Pd3CoCu12 (space group P4/mmm, #123) by ML-r²SCAN -> formation energy with spin-orbit coupling -0.04 eV/atom